1. HfSe2(0001) [P-3m1]/Na2Se(110) [Fm-3m] heterostructure, fit 3: ML-r2SCAN+rVV10 with HSE06 band edges E_v(HfSe2) - E_v(Na2Se) -0.1 eV
2. Fm-3m CaF2(111) on P-3m1 SrMg2As2(10-11): ML-r2SCAN+rVV10 with HSE06 band edges E_v(CaF2) - E_v(SrMg2As2) -6.2 eV
3. P-3m1 SnSe2(0001) on R-3m CaCN2(01-12): ML-r2SCAN+rVV10 with HSE06 band edges E_v(SnSe2) - E_v(CaCN2) -0.5 eV
4. BiOBr(001) [P4/nmm]/SiO2(01-11) [P3_221] heterostructure: ML-r2SCAN+rVV10 with HSE06 band edges E_v(BiOBr) - E_v(SiO2) 1.5 eV
5. Mg3Sb2(0001) [P-3m1]/BaAgP(11-20) [P6_3/mmc] heterostructure: ML-r2SCAN+rVV10 with HSE06 band edges E_v(Mg3Sb2) - E_v(BaAgP) 0.0 eV
6. Li3Sb(110) [Fm-3m]/FeSe2(010) [Pnnm] heterostructure: ML-r2SCAN+rVV10 with HSE06 band edges E_v(Li3Sb) - E_v(FeSe2) 0.5 eV
7. Sb2S3(100) [Pnma]/Ca2PI(10-14) [R-3m] heterostructure: ML-r2SCAN+rVV10 with HSE06 band edges E_v(Sb2S3) - E_v(Ca2PI) -0.7 eV
8. Mg2Si(111) [Fm-3m]/Li2O(111) [Fm-3m] heterostructure: ML-r2SCAN+rVV10 with HSE06 band edges E_v(Mg2Si) - E_v(Li2O) 3.6 eV
9. CaHI(001) [P4/nmm]/CdO(100) [Fm-3m] heterostructure: ML-r2SCAN+rVV10 with HSE06 band edges E_v(CaHI) - E_v(CdO) -1.3 eV
10. CaSnO3(010) [Pnma]/ZnGeP2(110) [I-42d] heterostructure: ML-r2SCAN+rVV10 with HSE06 band edges E_v(CaSnO3) - E_v(ZnGeP2) -2.6 eV
11. BaO(100) [Fm-3m]/As2SO6(001) [P2_12_12] heterostructure: ML-r2SCAN+rVV10 with HSE06 band edges E_v(BaO) - E_v(As2SO6) 1.7 eV
12. Ga2O3(01-12) [R-3c]/CdS(110) [F-43m] heterostructure: ML-r2SCAN+rVV10 with HSE06 band edges E_v(Ga2O3) - E_v(CdS) -1.6 eV
13. SrZnF4(001) [I4_1/a]/Al2O3(01-12) [R-3c] heterostructure, fit 2: ML-r2SCAN+rVV10 with HSE06 band edges E_v(SrZnF4) - E_v(Al2O3) -2.2 eV
14. BaSiO3(001) [P2_12_12_1]/BiVO4(010) [Pbcn] heterostructure: ML-r2SCAN+rVV10 with HSE06 band edges E_v(BaSiO3) - E_v(BiVO4) -0.2 eV
15. GeO2(101) [P4_2/mnm]/Li3Sb(110) [Fm-3m] heterostructure: ML-r2SCAN+rVV10 with HSE06 band edges E_v(GeO2) - E_v(Li3Sb) -3.3 eV
16. Mg2Si(110) [Fm-3m]/Al2TiO5(010) [Cmcm] heterostructure: ML-r2SCAN+rVV10 with HSE06 band edges E_v(Mg2Si) - E_v(Al2TiO5) 4.0 eV
17. SiO2(001) [P4_12_12]/ZnCr2O4(100) [Fd-3m] heterostructure: ML-r2SCAN+rVV10 with HSE06 band edges E_v(SiO2) - E_v(ZnCr2O4) -1.9 eV
18. PtAs2(100) [Pa-3]/RbTbS2(10-11) [R-3m] heterostructure: ML-r2SCAN+rVV10 with HSE06 band edges (remark: 4f levels left out) E_v(PtAs2) - E_v(RbTbS2) 1.3 eV
19. F-43m AlAs(110) on I4/mmm Ba2HfS4(110): ML-r2SCAN+rVV10 with HSE06 band edges E_v(AlAs) - E_v(Ba2HfS4) 1.1 eV
20. ThS2(001) [Pnma]/Li2O(111) [Fm-3m] heterostructure: ML-r2SCAN+rVV10 with HSE06 band edges E_v(ThS2) - E_v(Li2O) 1.4 eV
21. CuAlSe2(101) [I-42d]/BaSb2O4(100) [C2/m] heterostructure: ML-r2SCAN+rVV10 with HSE06 band edges E_v(CuAlSe2) - E_v(BaSb2O4) 1.1 eV
22. F-43m InP(110) on F-43m BeS(110): ML-r2SCAN+rVV10 with HSE06 band edges E_v(InP) - E_v(BeS) 1.3 eV
23. LuNbO4(010) [C2/c]/SrF2(111) [Fm-3m] heterostructure: ML-r2SCAN+rVV10 with HSE06 band edges E_v(LuNbO4) - E_v(SrF2) 1.9 eV
24. P63/mmc AgCoO2(10-12) on Pnma CsPbBr3(010), fit 2: ML-r2SCAN+rVV10 with HSE06 band edges E_v(AgCoO2) - E_v(CsPbBr3) -1.1 eV
25. NaCl(100) [Fm-3m]/Sr2Ge(001) [Pnma] heterostructure: ML-r2SCAN+rVV10 with HSE06 band edges E_v(NaCl) - E_v(Sr2Ge) -5.5 eV
26. BaO2(001) [I4/mmm]/Na3Sb(0001) [P6_3/mmc] heterostructure: ML-r2SCAN+rVV10 with HSE06 band edges E_v(BaO2) - E_v(Na3Sb) -2.5 eV
27. Li2O(111) [Fm-3m]/AlGa3N4(010) [Cm] [wurtzite (11-20)] heterostructure: ML-r2SCAN+rVV10 with HSE06 band edges E_v(Li2O) - E_v(AlGa3N4) -0.9 eV
28. LaOCl(001) [P4/nmm]/BeSe(110) [F-43m] heterostructure: ML-r2SCAN+rVV10 with HSE06 band edges E_v(LaOCl) - E_v(BeSe) -1.8 eV
29. BaSe(100) [Fm-3m]/Bi2TeO6(010) [Cmce] heterostructure: ML-r2SCAN+rVV10 with HSE06 band edges E_v(BaSe) - E_v(Bi2TeO6) 1.4 eV
30. Fm-3m MgSe(100) on F-43m BeS(110): ML-r2SCAN+rVV10 with HSE06 band edges E_v(MgSe) - E_v(BeS) 0.9 eV
31. Fdd2 PdF4(110) on I-42d CuGaS2(110): ML-r2SCAN+rVV10 with HSE06 band edges E_v(PdF4) - E_v(CuGaS2) -1.3 eV
32. AlN(11-20) [P6_3mc]/SrSiO3(10-1) [C2/c] heterostructure: ML-r2SCAN+rVV10 with HSE06 band edges E_v(AlN) - E_v(SrSiO3) 1.7 eV